These calculated values have been blurred a little, so none is exact

[approximate HSE06] wurtzite AlN, nearest-neighbour pair of Li occupying one Al site and Mg at a site normally held by Al: energy of the -2/-3 transition above the valence band top = 2.32 eV
[approximate HSE06] m-HfO2, F_O-N_O pair (remark: F_O–N_O(+6) may not be converged): +6/+5 ionization level above the VBM = 0 eV